Surrogate-model predictions for real and hypothetical materials (not first-principles results)

1. CuC4H4O4·H2O (space group P-1): ML-r²SCAN+rVV10 electron effective mass 16.5 m₀
2. Ba$_{2}$GaSbO$_{6}$ (space group Fm$\bar{3}$m): ML-r²SCAN electron effective mass 0.186 m₀
3. MgScGaS$_{4}$ (space group Pnma): ML-r²SCAN electron effective mass 1.01 m₀
4. UIn2PbCl8 (space group P2/m, #10): ML-r²SCAN+rVV10 electron effective mass 20.7 m₀
5. GaTeF (space group Pnnm): ML-r²SCAN+rVV10 electron effective mass 0.40 m₀
6. SrMgHf2S6 (space group C2/m): ML-r²SCAN+rVV10 electron effective mass 0.75 m₀
7. Si$_{2}$P$_{2}$O$_{7}$ (space group P$\bar{1}$): ML-r²SCAN+rVV10 electron effective mass 1.73 m₀
8. RbInAs4 (space group C2): ML-r²SCAN+rVV10 electron effective mass 0.37 m₀
9. Fe2YO2(BO3) (space group Pbam): ML-r²SCAN+U electron effective mass 1.24 m₀
10. Ac$_{2}$CrN$_{4}$ (space group Pnma): ML-r²SCAN electron effective mass 1.40 m₀
11. Sr3Li2Fe2O5S2 (space group I4/mmm): ML-r²SCAN electron effective mass 25.3 m₀
12. La12PtO20 (space group P212121): ML-HSE06 with spin-orbit coupling where it matters, over all directions electron effective mass 8.9 m₀
13. Sr$_{2}$YW$_{2}$O$_{8}$(AsO$_{4}$) (space group I4$_{1}$/a): ML-HSE06 with spin-orbit coupling where it matters, over all directions electron effective mass 2.54 m₀
14. BiInO3 (space group R3c): ML-r²SCAN+rVV10, without spin-orbit coupling, over all directions electron effective mass 1.04 m₀
15. La$_{9}$YGe$_{3}$S$_{21}$ (space group R3): ML-r²SCAN electron effective mass 1.78 m₀
16. Ba$_{2}$Sn$_{2}$Ge$_{2}$Te$_{3}$S$_{3}$ (space group P2/m): ML-r²SCAN+rVV10 electron effective mass 0.29 m₀